Machine-learning estimates, not calculations

estimated r²SCAN+rVV10 run on I4/mmm MoSi2(101) on R-3m MgCN2(11-20) (remark: this method failed a lab check: work of separation) finished: ideal work of separation (W_sep) = 0.72 J/m^2
estimated r²SCAN+rVV10 run on trigonal Ti6O (10-10)/orthorhombic Ti6Ge5 (110) finished: ideal work of separation (W_sep) = 3.91 J/m^2
estimated r²SCAN+rVV10 run on orthorhombic CsCuO (110)/delafossite CuCrO2 (1-102) finished: ideal work of separation (W_sep) = 0.53 J/m^2
estimated r²SCAN+rVV10 run on orthorhombic Co2Si (001)/monoclinic AlNbO4 (20-1) (remark: this method failed a lab check: work of separation) finished: ideal work of separation (W_sep) = 0.73 J/m^2
estimated r²SCAN+rVV10 run on monoclinic Ni5Ge3 (100)/hexagonal La (0001) finished: ideal work of separation (W_sep) = 3.16 J/m^2
estimated r²SCAN+rVV10 run on Fd-3m LiGa(111) on Fm-3m NbC(100) finished: ideal work of separation (W_sep) = 1.31 J/m^2
estimated r²SCAN+rVV10 run on P63/mmc Ti2AlN(0001) on P4/mmm CoPt(001) finished: ideal work of separation (W_sep) = 5.66 J/m^2
estimated r²SCAN+rVV10 run on Cmcm ZrSi2(021) on Pnma Co2Si(101) finished: ideal work of separation (W_sep) = 4.32 J/m^2
estimated r²SCAN+rVV10 run on Pm-3m NiAl(111) on Fm-3m RbBr(100) (remark: this method failed a lab check: work of separation) finished: ideal work of separation (W_sep) = 0.46 J/m^2
estimated r²SCAN+rVV10 run on R-3 Mo3Te4(01-12) on Pm-3n V3Sn(100) finished: ideal work of separation (W_sep) = 1.84 J/m^2
estimated r²SCAN+rVV10 run on 1:2 ordered perovskite Ba3MgNb2O9 (11-20)/cubic PbTiO3 (100) finished: ideal work of separation (W_sep) = 1.83 J/m^2
estimated r²SCAN+rVV10 run on NaCl-type NaH (100)/cubic Ca3BiN (100) finished: ideal work of separation (W_sep) = 0.48 J/m^2
estimated r²SCAN+rVV10 run on cubic LaRh2 (100)/tetragonal SrCu2O2 (101) (remark: this method failed a lab check: work of separation) finished: ideal work of separation (W_sep) = 2.04 J/m^2
estimated r²SCAN+rVV10 run on cubic ThN (100)/fcc Co (111) finished: ideal work of separation (W_sep) = 2.87 J/m^2
estimated r²SCAN+rVV10 run on hexagonal Pt2Ge (11-21)/tetragonal BaCu2O2 (100) (remark: this method failed a lab check: work of separation) finished: ideal work of separation (W_sep) = 1.3 J/m^2
estimated r²SCAN+rVV10 run on film of Ir (111) on Hf-terminated HfB2 (0001) (aluminium diboride structure) (remark: this method has passed no lab check, and failed one on pairs that react) finished: separation work = 6.21 J/m^2
estimated r²SCAN+rVV10 run on trigonal Pd3P2S8 (0001)/zircon-type TbPO4 (100) finished: ideal work of separation (W_sep) = 0.21 J/m^2
estimated r²SCAN+rVV10 run on cubic CoAl (110)/orthorhombic PbZrO3 (001) (remark: this method failed a lab check: work of separation) finished: ideal work of separation (W_sep) = 1.36 J/m^2
estimated r²SCAN+rVV10 run on cubic RhSi (111)/antifluorite Rh2P (111) finished: ideal work of separation (W_sep) = 3.84 J/m^2
estimated r²SCAN+rVV10 run on monoclinic TaSb2 (001)/hcp Er (0001) finished: ideal work of separation (W_sep) = 3.27 J/m^2
estimated r²SCAN+rVV10 run on face-centered cubic Ag (111)/L12 Ni3Si (110) finished: ideal work of separation (W_sep) = 2.77 J/m^2
estimated r²SCAN+rVV10 run on Al(001) on SrO(001) (rock salt structure) (remark: this method failed a lab check: a work of adhesion's change between two substrates) finished: separation work = 0.98 J/m^2
estimated r²SCAN+rVV10 run on anti-ThCr2Si2-type Gd2BiO2 (001)/ZrSi2-type HfGe2 (010) finished: ideal work of separation (W_sep) = 2.74 J/m^2
estimated r²SCAN+rVV10 run on film of Hf (0001) on BaWO4 (101) (scheelite structure) (remark: this method failed a lab check: a work of adhesion's change between two substrates) finished: separation work = 0.89 J/m^2